Properties predicted by machine learning for materials that may not exist (not first-principles results).

ML-r2SCAN+rVV10 with HSE06 band edges gives a Cu(001) coating on Y2Si2O7(111) an electron injection barrier of 2.36 eV.

ML-r2SCAN+rVV10 with HSE06 band edges gives Ag(111) on CaMoO4(001) (scheelite structure) an electron injection barrier of 0.58 eV.

ML-r2SCAN+rVV10 with HSE06 band edges predicts that a Zn(0001) coating on AlPO4(10−12) has an electron injection barrier of 2.43 eV.

ML-r2SCAN+rVV10 with HSE06 band edges predicts that an Au(001) coating on NaF(110) has an electron injection barrier of 4.48 eV.

ML-r2SCAN+rVV10 with HSE06 band edges gives a Sb(0001) coating on SrHfO3(001) an electron injection barrier of 2.59 eV.

ML-r2SCAN+rVV10 with HSE06 band edges gives a Co(0001) coating on CaO(001) an electron injection barrier of 2.63 eV.

ML-r2SCAN+rVV10 with HSE06 band edges gives a Zr(0001) coating on corundum-type Ga2O3(01−12) an electron injection barrier of 0.43 eV.

ML-r2SCAN+rVV10 with HSE06 band edges gives a Cu3Au(111) coating on Sc2Si2O7(111) an electron injection barrier of 2.34 eV.

ML-r2SCAN+rVV10 with HSE06 band edges predicts that a Cu3Au(111) coating on MgO(110) has an electron injection barrier of 3.26 eV.

ML-r2SCAN+rVV10 with HSE06 band edges gives Ni(001) on Mg2SiO4(100) (olivine structure) an electron injection barrier of 3.33 eV.

ML-r2SCAN+rVV10 with HSE06 band edges predicts that a Sb(0001) coating on ZnAl2O4(001) has an electron injection barrier of 2.97 eV.

ML-r2SCAN+rVV10 with HSE06 band edges predicts that a Pt3Sn(111) coating on LaScO3(100) has an electron injection barrier of 3.02 eV.

ML-r2SCAN+rVV10 with HSE06 band edges gives a Pb(001) coating on Na2O(110) an electron injection barrier of 0.80 eV.

ML-r2SCAN+rVV10 with HSE06 band edges gives a Bi(0001) coating on Li-terminated LiAlO2(101) an electron injection barrier of 3.41 eV.

ML-r2SCAN+rVV10 with HSE06 band edges predicts that a Ga(010) coating on Li-terminated LiAlO2(101) has an electron injection barrier of 2.69 eV.

ML-r2SCAN+rVV10 with HSE06 band edges predicts that a Nb(110) coating on WO3(010) has an electron injection barrier of -0.14 eV.